These calculated values have been blurred a little, so none is exact.

The entry for Ge on Al's site next to interstitial N in wurtzite AlN (P63mc) records the approximate HSE06 metastable double acceptor level (-/2-) below E$_c$ as about 1.19 eV.
The approximate HSE06 data give the metastable acceptor level (0/-) below E$_c$ for Hf on Si's site next to interstitial Cu in alpha-quartz SiO2 (P3221) (remark: the host may rearrange around Hf_Si–Cu_i(-1)) as about 3.34 eV.
In the case of the hydrogen interstitial next to an aluminum-on-silicon substitution (H$_{\mathrm{i}}$–Al$_{\mathrm{Si}}$) in zircon-type ZrSiO$_4$, the metastable acceptor level (0/-) below E$_c$ from approximate HSE06 is 0.50 eV.
For the metastable transition level (3-/4-) below E$_c$ of a silicon-on-aluminum substitution next to a magnesium-on-aluminum substitution (SiAl–MgAl) in corundum (Al$_2$O$_3$) (remark: some electrons of Mg_Al–Si_Al(-4) may be the host's own), approximate HSE06 yields 0.1 eV.
Method: approximate HSE06; property: metastable triple donor level (3+/2+) below E$_c$; structure: C on O's site next to Ga on Hf's site in HfZrO4 (Pc, an ordered alloy); value: about 2.40 eV.
Our approximate HSE06 estimate of the metastable double donor level (2+/+) below E$_c$ for a chlorine-on-selenium substitution next to an aluminum-on-zinc substitution (ClSe–AlZn) in ZnSe is -0.15 eV.
Modelling N on O's site next to a vacancy of O in InGaZnO4 (P2/m, an ordered alloy) (remark: N_O–v_O(+6) may not be converged) with approximate HSE06, one finds that the metastable transition level (6+/5+) below E$_c$ is about 2.3 eV.
